Machine-learning estimates, not calculations

Q: What does ML-estimated DFT-HSE06 give for silicon-site magnesium complexed with a vacancy on the silicon sublattice in α-quartz SiO2 (remark: shallow levels aren't counted)?
A: The (2−/4−) level relative to the valence band maximum is 5.88 eV.

Q: What does estimated DFT-HSE06 give for boron-site gallium complexed with boron-site yttrium in hexagonal BN (remark: shallow levels aren't counted)?
A: The (0/−) level relative to the valence band maximum is 4.75 eV.

Task: estimate the surrogate DFT-HSE06 result for silicon-site gallium complexed with the nitrogen interstitial in 4H-SiC [P63mc] (remark: shallow levels aren't counted).
Answer: (−/2−) level relative to the valence band maximum 2.67 eV

Task: estimate the ML-estimated DFT-HSE06 result for aluminum-site lanthanum complexed with aluminum-site strontium in AlAs.
Answer: E_bind (positive if bound) for La_{Al}^× + Sr_{Al}^• ⇌ (La_{Al}-Sr_{Al})^• 0.17 eV